Estimated by a model fitted to DFT

According to ML-predicted HSE06, Sb in place of one Al atom beside a S_N substitution in wurtzite AlN [P63mc] has a binding energy (positive if they attract) (S_N(0) + Sb_Al(-1) → S_N–Sb_Al(-1)) of 1.76 eV.